## amorphous La10Te82S8
ML-r2SCAN+rVV10 results
remark: a learned potential made the glass
average bond length: 2.822 Å

## a-Ge–As–Te–Se (23 at.% Ge, 29 at.% As, 32 at.% Te and 16 at.% Se)
ML-r2SCAN+rVV10 results
remark: a learned potential made the glass
average bond length: 2.545 Å